Machine-learning estimates, not calculations

crystal & symmetry & system & theory & remark & result \\
\hline
monoclinic zirconium oxide & P2_1/c & (Cl_O + P_Zr) complex & ML-HSE06 & shallow levels aren't counted & E(0/2-) - E_VBM 4.56 eV \\
HZO (HfZrO4) & Pc & (V_Hf + Cr_i) complex, chemically ordered alloy & estimated HSE06 & shallow levels aren't counted & E(0/1-) - E_VBM 1.91 eV \\
hafnium dioxide (HfO2) & Pca2_1 & (Fe_Hf + F_i) complex & estimated HSE06 & shallow levels aren't counted & E(2-/3-) - E_VBM 3.46 eV \\